Cu2IF·H2O in P21 | ML-HSE | high-frequency dielectric constant ε∞ 3.80
LiMg6InO8 in Fm-3m, (210) surface | an ML model of the study of adsorption in HSE06 (starting from r²SCAN's structures) | CH₃ adsorption energy (HSE06) 0.48 eV
strontium tetraborate in Pmn2₁, No. 31 | ML-r²SCAN | average lattice thermal conductivity κL at 300 K without isotope scattering (Boltzmann transport equation, r2SCAN) 13.5 W/(m K)
film of tetragonal FeGa₃ (001) on cubic MgAl₂O₄ (100) | ML-r²SCAN+rVV10 with HSE06 band edges | valence-band edge of FeGa₃ above that of MgAl₂O₄ 3.94 eV
Ag₂HgGeTeS₃ in Cm, No. 8, interstitial H atom | an ML model of the study of a defect (r²SCAN+rVV10, against HSE06's band edges) (remark: further charges may be stable) | energy of formation of the defect with the Fermi energy at the gap centre, in the growth limit that favours it 0.92 eV
BaAg₃GaS₄ in Pnma, No. 62 | ML-r²SCAN | heat of formation -0.87 eV per atom
La2S3 in P21/m | ML-r²SCAN | high-frequency dielectric constant ε∞ 6.22
SmBiGa2 in Pnma | ML-r²SCAN | intraband plasma frequency 2.22 eV